Estimated by a model fitted to DFT

o-HfO$_2$ (Pca2$_1$), substitutional F impurity at the O site adjacent to the Be interstitial (F$_{\mathrm{O}}$–Be$_{\mathrm{i}}$) / ML-estimated HSE06 / binding energy (positive if they attract) (F_O(+1) + Be_i(0) → F_O–Be_i(+1)): 0.12 eV
α-quartz SiO2 (P3221), B on Si's site next to Sc on Si's site / ML-predicted HSE06 / binding energy (positive if they attract) (B_Si(0) + Sc_Si(+1) → B_Si–Sc_Si(+1)): 1.56 eV
wurtzite GaN, substitutional In impurity at the Ga site adjacent to a substitutional Ta impurity at the Ga site (InGa–TaGa) / ML-HSE06 / binding energy (positive if they attract) (In_Ga(0) + Ta_Ga(+1) → In_Ga–Ta_Ga(+1)): 0.11 eV
Si-I, substitutional Be dopant adjacent to a native Si interstitial (Be$_{\mathrm{Si}}$–Si$_{\mathrm{i}}$) / ML-HSE06 / binding energy (positive if they attract) (Fermi level at the conduction band's bottom): 1.86 eV
bixbyite In$_2$O$_3$, substitutional Zn impurity at the In site adjacent to an In-site vacancy (ZnIn–VIn) / estimated HSE06 (remark: shallow levels aren't counted) / transition level above valence band (+1/0): 1.03 eV
3C-SiC (F-43m), diffusion of interstitial Au, 1- charge state / ML-r2SCAN / migration barrier: 1.76 eV
ordered Hf$_{0.5}$Zr$_{0.5}$O$_2$ (Pc), substitutional Cu impurity at the Zr site adjacent to a substitutional Fe impurity at the Zr site (CuZr–FeZr), modeled as an ordered alloy / estimated HSE06 / binding energy (positive if they attract) (Cu_Zr(-3) + Fe_Zr(-2) → Cu_Zr–Fe_Zr(-5)): -0.55 eV
wurtzite AlN (P63mc), Fe on Al's site next to interstitial H / estimated HSE06 (remark: shallow levels aren't counted) / transition level above valence band (0/-1): 4.17 eV
monoclinic ZrO2 (P21/c), As on O's site next to Ge on Zr's site / ML-estimated HSE06 (remark: shallow levels aren't counted) / transition level above valence band (+1/-1): 2.56 eV
beta-Si$_3$N$_4$ (P6$_3$/m), substitutional Te impurity at the N site adjacent to a N-site vacancy (TeN–VN) / surrogate HSE06 (remark: shallow levels aren't counted) / transition level below conduction band (0/-1): 1.4 eV
zinc blende ZnSe (F-43m), Zn-vacancy-assisted migration of Zn-site As, 1+ charge state / ML-r2SCAN / migration barrier: 2.07 eV
alpha-Al$_2$O$_3$ (R-3c), substitutional Ca impurity at the Al site adjacent to a substitutional Fe impurity at the Al site (CaAl–FeAl) / ML-predicted HSE06 / binding energy (positive if they attract) (between neutral defects): 1.01 eV
β-Ga$_2$O$_3$, substitutional S impurity at the O site adjacent to a substitutional Te impurity at the O site (SO–TeO) / ML-predicted HSE06 (remark: shallow levels aren't counted) / transition level above valence band (+2/0): 1.93 eV
InP (F-43m), S migration by the vacancy mechanism, zinc-blende, on P's site, paired with a vacancy of P, charge -2 / ML-r2SCAN / migration barrier: 2.37 eV
bulk 2H-MoS$_2$ (P6$_3$/mmc), diffusion of interstitial H, 1+ charge state / ML-predicted r2SCAN / migration barrier: 0.53 eV
C (Fd-3m), substitutional Bi dopant adjacent to a substitutional Si dopant (BiC–SiC) / surrogate HSE06 (remark: shallow levels aren't counted) / transition level above valence band (0/-1): 3.56 eV
rhombohedral LaAlO$_3$, substitutional C impurity at the O site adjacent to a substitutional Sr impurity at the La site (CO–SrLa) / ML-HSE06 (remark: shallow levels aren't counted) / transition level above valence band (-1/-2): 3.15 eV